Calculated results with some random noise added

approximate HSE run on wurtzite aluminum nitride, Y-vacancy pair (Y_Al–V_N) finished: E_b for neutral pair from neutral constituents (positive if bound) = 1.52 eV
approximate HSE run on ordered Hf0.5Zr0.5O2 (Pc), W-vacancy pair (W_Hf–V_O), ordered alloy phase finished: E_b for W_Hf[0] + V_O[+1] -> (W_Hf–V_O)[+1] (positive if bound) = 1.06 eV
approximate HSE run on zinc-blende GaAs (F-43m), Cu on Ga's site next to Se on As's site finished: E_b for neutral pair from neutral constituents (positive if bound) = 1.76 eV
approximate r²SCAN run on bcc tantalum, V_Ta-mediated Re_Ta diffusion finished: 3D migration energy barrier E_m = 2.11 eV
approximate HSE run on beta-silicon nitride, Al-Si pair (Al_Si–Si_N) (remark: Al_Si–Si_N(+4) may not be converged) finished: transition level ε(+2/+4) measured from the VBM = 0.19 eV
approximate HSE run on diamond cubic silicon (Fd-3m), As-C pair (As_Si–C_i) finished: E_b for Fermi level at the conduction band minimum (positive if bound) = 0.76 eV
approximate HSE run on baddeleyite (zirconia), Hf-Mg pair (Hf_Zr–Mg_Zr) finished: E_b for neutral pair from neutral constituents (positive if bound) = 0.46 eV
approximate HSE run on hexagonal lanthanum oxide (P-3m1), vacancy-vacancy pair (V_O–V_O) finished: E_b for V_O[-2] + V_O[-2] -> (V_O–V_O)[-4] (positive if bound) = 0.16 eV
approximate HSE run on h-boron nitride (P63/mmc), Be-C pair (Be_B–C_N) finished: transition level ε(-2/-1) measured from the VBM = 4.22 eV
approximate r²SCAN run on bulk 2H-tungsten diselenide, migration of the Ti interstitial, 1+ charge state, unpaired electrons: 3 finished: ΔE_m for migration in the (0 0 1) plane = 0.87 eV
approximate HSE run on IGZO (P2/m), W-F pair (W_In–F_i), ordered alloy phase finished: transition level ε(+1/+2) measured from the VBM = 2.42 eV
approximate HSE run on 4H-silicon carbide, C-N pair (C_i–N_i) (remark: N_i can rearrange into a lower defect) finished: E_b for Fermi level at the valence band maximum (positive if bound) = 2.35 eV
approximate HSE run on antiferrodistortive strontium titanate, Na-Nb pair (Na_Sr–Nb_Ti) (remark: sensitive to the host's soft mode; the perfect host can distort, which the reference lacks) finished: E_b for Fermi level at the host's own trapped hole's level (positive if bound) = -0.18 eV
approximate HSE run on ferroelectric orthorhombic hafnium oxide, Si-Y pair (Si_Hf–Y_Hf) (remark: the host may rearrange around Si_Hf–Y_Hf(+1); the host may rearrange around Si_Hf–Y_Hf(+2)) finished: transition level ε(+1/+2) measured from the VBM = 0.27 eV
approximate HSE run on diamond-cubic germanium (Fd-3m), Sb-Sb pair (Sb_Ge–Sb_Ge) finished: E_b for Sb_Ge[+1] + Sb_Ge[+1] -> (Sb_Ge–Sb_Ge)[+2] (positive if bound) = -0.45 eV
approximate r²SCAN run on garnet YAG, V_O-mediated Cl_O diffusion, 3+ charge state finished: 3D migration energy barrier E_m = 2.16 eV
approximate HSE run on CuAu-I ordered In0.5Ga0.5As (P-4m2), S-vacancy pair (S_As–V_Ga), ordered alloy phase (remark: S_As–v_Ga(0) may not be converged; v_Ga can rearrange into a lower defect) finished: E_b for neutral pair from neutral constituents (positive if bound) = 1.66 eV
approximate HSE run on alpha-quartz silica, C-N pair (C_Si–N_O) finished: transition level ε(-1/0) measured down from the CBM = 3.97 eV
approximate HSE run on rhombohedral lanthanum aluminate (R-3c), Sr-Sr pair (Sr_La–Sr_La) (remark: the host may rearrange around Sr_La–Sr_La(+1)) finished: transition level ε(0/+1) measured from the VBM = 0.1 eV
approximate HSE run on zinc-blende Si0.5Ge0.5, vacancy-F pair (V_Ge–F_i), ordered alloy phase (remark: v_Ge–F_i can rearrange into a lower defect) finished: transition level ε(-2/-1) measured from the VBM = 0.26 eV
approximate HSE run on bixbyite indium oxide, N-Sn pair (N_O–Sn_In) (remark: N_O–Sn_In(+5) has rearranged away from the named sites; the host may rearrange around N_O–Sn_In(+5); N_O–Sn_In(+5) may not be converged; N_O(+5) may not be converged) finished: E_b for Fermi level at the host's own trapped hole's level (positive if bound) = -1.91 eV
approximate HSE run on Al2O3 (R-3c), Ga migration by the vacancy mechanism, corundum, on Al's site, paired with a vacancy of Al, charge -3 finished: 3D migration energy barrier E_m = 2.16 eV
approximate HSE run on zircon (ZrSiO4), La-Y pair (La_Zr–Y_Zr) (remark: a lower state of La_Zr–Y_Zr(+1) may be missing) finished: E_b for La_Zr[+1] + Y_Zr[0] -> (La_Zr–Y_Zr)[+1] (positive if bound) = -0.02 eV
approximate r²SCAN run on Ir (Fm-3m), Ge migration by the vacancy mechanism, fcc, on Ir's site, paired with a vacancy of Ir finished: 3D migration energy barrier E_m = 2.46 eV
approximate HSE run on zinc-blende indium phosphide, C-Mg pair (C_P–Mg_In) (remark: the host may rearrange around C_P–Mg_In(+2)) finished: E_b for C_P[-1] + Mg_In[-1] + 4 h⁺ -> (C_P–Mg_In)[+2] (positive if bound) = -0.07 eV
approximate HSE run on hafnon (hafnium silicate), La-P pair (La_Hf–P_Si) finished: E_b for La_Hf[0] + P_Si[+1] -> (La_Hf–P_Si)[+1] (positive if bound) = 0.07 eV
approximate r²SCAN run on β-gallium oxide, migration of the N interstitial, 3+ charge state finished: migration barrier E_m in the [0 1 0] direction = 0.49 eV
approximate HSE run on B3 aluminum arsenide, O-Si pair (O_As–Si_Al) finished: transition level ε(+1/+2) measured from the VBM = 0.4 eV
approximate HSE run on cubic Sc2O3 (Ia-3), F on O's site next to a vacancy of Sc (remark: the host may rearrange around F_O–v_Sc(+1)) finished: E_b for F_O[+1] + V_Sc[0] -> (F_O–V_Sc)[+1] (positive if bound) = 0.85 eV
approximate HSE run on wurtzite ZnO (P63mc), vacancy of Zn next to interstitial H finished: E_b for neutral pair from neutral constituents (positive if bound) = 4.32 eV
approximate HSE run on alpha-SnO (P4/nmm), K on Sn's site next to Na on Sn's site finished: E_b for Fermi level in the middle of the gap (positive if bound) = 0.19 eV
approximate HSE run on cubic diamond (carbon), O-P pair (O_C–P_C) finished: E_b for O_C[-1] + P_C[+1] -> (O_C–P_C)[0] (positive if bound) = 3.35 eV